About these data: all values are estimated by a machine-learned model of the named method and are neither calculated nor measured. Some random noise has been added.

For a complex of an interstitial Ta atom and a single Mo atom replacing Ti at nearest-neighbour separation in rutile TiO2 (remark: all defects neutral), we find the ML-estimated HSE06 binding energy to be about 2.10 eV.
Here the binding energy for Li substituting for La next to the B-on-Al substitution in rhombohedral LaAlO3 (remark: all defects neutral) is given by ML-estimated HSE06 as 0.67 eV.
The binding energy (cost of moving the two defects far apart, all species neutral) that ML-estimated HSE06 assigns to an added Mn atom on top of the layer directly beside the Ag_Te substitutional defect in monolayer MoTe2 is 1.3 eV.
At the ML-estimated HSE06 level, the neutral binding energy (referenced to the two isolated neutral defects, positive if pairing is favoured) for substitutional Te on the O site next to substitutional Zn on the Cu site in Cu2O is -0.3 eV.
In the case of the 1NN complex of substitutional Mo on the Zn site with an empty Te lattice site in zinc-blende ZnTe (remark: all defects neutral), the pair binding energy from ML-estimated HSE06 is 0.23 eV.
For the association energy (energy released on pairing, with all species neutral) for an extra Cl atom between lattice sites in the first coordination shell of an interstitial O atom in diamond, the ML-estimated HSE06 value is 3.4 eV.
The ML-estimated HSE06 data give the binding energy (separated minus paired, all defects neutral) for the 1NN complex of the Mn-on-Ca substitution with Ta at an interstitial site in fluorite CaF2 as about 4.5 eV.
In ML-estimated HSE06, the defect binding energy (pair and separate parts all uncharged, positive means bound) associated with one Sn atom in place of a host In atom paired with the N-on-O substitution at nearest-neighbour distance in crystalline InGaZnO4, with Ga and Zn ordered in rows is about 1.9 eV.
In the case of monolayer MoSe2 with an extra Zn atom on the monolayer sitting right next to a single vanadium adatom, the pair binding energy (energy of the isolated neutral defects minus that of the neutral pair) from ML-estimated HSE06 is 0.4 eV.
Property: defect binding energy (pair and separate parts all uncharged, positive means bound); system: Ag occupying one B site and Cd substituting for B in adjacent positions in the bulk hexagonal BN lattice; ML-estimated HSE06 value: about 1.5 eV.
For the Cl_O substitutional defect next to the Na_i defect in GeO2 (P3121), ML-estimated HSE06 gives the pairing energy (isolated neutral defects minus neutral pair, positive if bound) as 0.40 eV.
The value we adopt for the ML-estimated HSE06 pair binding energy of an extra Cl atom between lattice sites with substitutional O on the C site as its nearest neighbour in SiC (P63mc) (remark: all defects neutral) is 5.00 eV.
Q: What is the ML-estimated HSE06 pair binding energy for a pair of adjacent defects in zircon, ZrSiO4 comprising one Bi atom in place of a host O atom and substitutional Ba on the Si site (remark: all defects neutral)? A: 5.2 eV.
Checked the ML-estimated HSE06 binding energy (energy released when two neutral defects form a neutral pair) for a pair of adjacent defects in monolayer MoTe2 comprising an adsorbed Na atom and Se occupying one Mo site and got about 0.6 eV.
We report the ML-estimated HSE06 defect-pair binding energy (all species neutral, positive for attraction) for a defect pair in bulk hexagonal BN with the As-on-B substitution next to Se substituting for N as about 2.3 eV.
Evaluating the pair binding strength (energy by which the neutral pair lies below its separate neutral constituents) for substitutional O on the N site adjacent to H substituting for N in cubic BN with ML-estimated HSE06 gives 2.7 eV.
Result for the Na-on-In substitution next to a single C atom replacing P in zinc-blende InP, ML-estimated HSE06 level, neutral complex binding energy: 0.26 eV.
